Surrogate-model predictions

ML-predicted r2SCAN+rVV10 predicts that CuAu(101) on HfSi2(101) (C49 structure) (remark: this method has passed no lab check, and failed one on pairs that react) has an interfacial cleavage energy of 2.54 J/m2.
ML-predicted r2SCAN+rVV10 gives a film of bcc Ra (100) on cubic ScB₁₂ (100) a work of separation (WoS) of 2.13 J/m2.
ML-predicted r2SCAN+rVV10 predicts that I4/mmm TiAl3(101) on Pnma SrV2O6(001) (remark: this method failed a lab check: work of separation) has a work of separation (WoS) of 2.03 J/m2.
ML-predicted r2SCAN+rVV10 gives a film of C15 HfMo₂ (100) on orthorhombic AlGaN₂ (100) [wurtzite (11-20)] (remark: this method failed a lab check: work of separation) a work of separation (WoS) of 3.61 J/m2.
ML-predicted r2SCAN+rVV10 gives a La (001)/Ta₂B (101) stack (remark: this method has passed no lab check, and failed one on pairs that react) an interfacial cleavage energy of 3.13 J/m2.
ML-predicted r2SCAN+rVV10 gives a film of tetragonal Hf₃Te₂ (001) on tetragonal SrMoO₄ (001) (remark: this method failed a lab check: work of separation) a work of separation (WoS) of 0.42 J/m2.
ML-predicted r2SCAN+rVV10 gives a film of α-Ti₂Se (010) on rhombohedral SmSI (0001) (remark: this method failed a lab check: work of separation) a work of separation (WoS) of 0.89 J/m2.
ML-predicted r2SCAN+rVV10 gives a Mo (110)/NaF (001) stack (remark: this method failed a lab check: a work of adhesion's change between two substrates) an interfacial cleavage energy of 0.36 J/m2.